{"formula": "CuPdRhMg", "sg": "#216", "xc": "ML-DFT-r2SCAN", "ħω of the lowest plasmon [eV]": 13.2}
{"formula": "CrMnAlGa", "sg": "F-43m", "xc": "ML-DFT-r2SCAN", "αs (opaque sample) [%]": 48.8}
{"formula": "MoCaN₃", "sg": "#12", "xc": "ML-r²SCAN shifted to the HSE06 gap", "η_max of an ideal 0.5 μm thick solar cell (direct transitions only) [%]": 27.8}
{"formula": "BeIF", "sg": "#46", "xc": "ML-r²SCAN+rVV10", "E_CB2 − E_CB1 [eV]": 0.52}